Calculated results with some random noise added

## monoclinic HfO2, C substituting for O in the first coordination shell of the In-on-Hf substitution
approximate HSE06 results
remark: the host may rearrange around C_O–In_Hf(+5)
ε(+5/+3) referenced to the valence band edge: 2.35 eV